ScTe6Cl3 (space group R-3c) was studied in ML-r²SCAN shifted to the HSE06 gap+SOC, where its optical birefringence (λ → ∞) equals 0.67. Within ML-r²SCAN+rVV10, a neutral tellurium vacancy in MgCd2BeTe4 (space group I-4, tetragonal) is found to have a change in net spin moment caused by a single vacancy of 0.000 μ_B. Within ML-DFT-r2SCAN, Tl2Ag2ThSe4 (space group C2/m, monoclinic) is found to have an atomic volume of 27.5 Å³ per atom. Within ML-r²SCAN+U and HSE06, CuCo2(AsO4)2 (space group P-1, triclinic) is found to have a max. polar LO freq. of 921 1/cm. Within ML-DFT-r2SCAN, GaPdSi2 (space group Pnma, orthorhombic) is found to have an ε2^inter(1.5 eV) of 27.7. Within ML-r²SCAN+rVV10, Y2MnBBi (space group P-1, triclinic) is found to have a magnitude of the spin polarisation of the Fermi-level density of states of 1.2 %. Within ML-r²SCAN+SOC, BaMg2H6 (space group P4/mmm, tetragonal) is found to have an energy separation of the spin-split conduction bands of 0.0 meV. Bi2ZnZrO6 (space group Pc) was studied in ML-r²SCAN+rVV10, where its C44 equals 39.3 GPa. MgBi2 (space group P63/mmc, hexagonal) was studied in ML-DFT-r2SCAN, where its characteristic Debye temperature Θ equals 106 K. Within ML-DFT-r2SCAN, melt-quenched amorphous Co43Fe52Si5 (remark: a learned potential made the glass) is found to have an average bond length of 2.552 angstrom. Within ML-DFT-r2SCAN, Y2AlTe (space group Imm2, orthorhombic) is found to have an elastic anisotropy index Aᵁ of 0.98. Ba2Rh3Ge (space group R-3m, rhombohedral) was studied in ML-DFT-r2SCAN, where its lowest principal unscreened plasma frequency equals 3.69 eV.